# ML estimates for known or invented materials

ML-r2SCAN+rVV10 with HSE06 band edges run on orthorhombic Ca3GeO(121) deposited on InSe(0001) [P6_3/mmc] finished: hole barrier from Ca3GeO into InSe = 1.32 eV
ML-HSE06 hybrid DFT run on RbNaTlF5 (C2/c) finished: predicted band gap = 5.25 eV